Estimated by a model fitted to DFT

Q: What does ML-r2SCAN+rVV10 give for Rh(110)/KHgF3(100) (remark: this method failed a lab check: work of separation)?
A: The work of separation W_sep is 2.3 J/m2.

Q: What does ML-r2SCAN+rVV10 give for SiO2(001) (I-42d)/Pr2O2S(0001)?
A: The work of separation W_sep is 2.28 J/m2.

Task: estimate the ML-r2SCAN+rVV10 result for Im-3m Ra(110) on Fd-3m ZrMo2(110).
Answer: work of separation W_sep 1.67 J/m2

Task: estimate the ML-r2SCAN+rVV10 result for ZrGe2(010)/Pd2B(110).
Answer: work of separation W_sep 2.43 J/m2

Task: estimate the ML-r2SCAN+rVV10 result for Pn-3m Cu2O(110) on P4/nmm LaOF(100).
Answer: work of separation W_sep 1.81 J/m2

Q: What does ML-r2SCAN+rVV10 give for Sb(0001) on CaTiO3(001) (orthorhombic perovskite structure) (remark: this method failed a lab check: a work of adhesion's change between two substrates)?
A: The work of separation W_sep is 0.34 J/m2.

Q: What does ML-r2SCAN+rVV10 give for Fd-3m LiGa(110) on Fd-3m La2Zr2O7(110) (remark: this method failed a lab check: work of separation)?
A: The work of separation W_sep is 0.8 J/m2.

Q: What does ML-r2SCAN+rVV10 give for an AgMg(110)/monoclinic tungsten trioxide-type WO3(001) stack (remark: this method failed a lab check: a work of adhesion's change between two substrates)?
A: The work of separation W_sep is 1.43 J/m2.

Q: What does ML-r2SCAN+rVV10 give for AlGaAs2(001) [zincblende (100)]/cubic PbTiO3(100)?
A: The work of separation W_sep is 1.29 J/m2.

Q: What does ML-r2SCAN+rVV10 give for ZrB2(11-20)/HoMg(100)?
A: The work of separation W_sep is 3.43 J/m2.

Task: estimate the ML-r2SCAN+rVV10 result for YCo5(0001)/RbPrSe2(10-14) (remark: this method failed a lab check: work of separation).
Answer: work of separation W_sep 1.49 J/m2

Q: What does ML-r2SCAN+rVV10 give for Fm-3m AcH2(111) on F-43m AlSb(111)A (remark: this method failed a lab check: work of separation)?
A: The work of separation W_sep is 1.5 J/m2.

Task: estimate the ML-r2SCAN+rVV10 result for TaB2(0001)/YFeO3(110) (remark: this method failed a lab check: work of separation).
Answer: work of separation W_sep 2.47 J/m2

Q: What does ML-r2SCAN+rVV10 give for F-43m ErAuSn(110) on I-42d ZnSnAs2(110)?
A: The work of separation W_sep is 1.65 J/m2.

Q: What does ML-r2SCAN+rVV10 give for V2C(110)/Ag(110)?
A: The work of separation W_sep is 3.48 J/m2.

Task: estimate the ML-r2SCAN+rVV10 result for AlB2(10-12)/SrBi2O4(100) (remark: this method failed a lab check: work of separation).
Answer: work of separation W_sep 0.63 J/m2

Task: estimate the ML-r2SCAN+rVV10 result for Ni3Sn4(100)/NaBr(100) (remark: this method failed a lab check: work of separation).
Answer: work of separation W_sep 0.74 J/m2

Task: estimate the ML-r2SCAN+rVV10 result for Nb3B2(100)/NbAs2(001).
Answer: work of separation W_sep 3.83 J/m2

Task: estimate the ML-r2SCAN+rVV10 result for CoSi(110)/hexagonal C(0001).
Answer: work of separation W_sep 0.34 J/m2

Q: What does ML-r2SCAN+rVV10 give for CrO2(100)/PtAl(110)?
A: The work of separation W_sep is 2.27 J/m2.

Q: What does ML-r2SCAN+rVV10 give for P42/n Hf3Ge(110) on Pnma LaGaO3(100) (remark: this method failed a lab check: work of separation)?
A: The work of separation W_sep is 3.07 J/m2.

Task: estimate the ML-r2SCAN+rVV10 result for ZrH2(112)/BaNiO3(11-20) (remark: this method failed a lab check: work of separation).
Answer: work of separation W_sep 2.65 J/m2

Q: What does ML-r2SCAN+rVV10 give for Ti6Ge5(010)/RuAl2(101) (remark: this method failed a lab check: work of separation)?
A: The work of separation W_sep is 3.14 J/m2.

Task: estimate the ML-r2SCAN+rVV10 result for CaPtF6(01-12)/LaFeO3(100).
Answer: work of separation W_sep 1.24 J/m2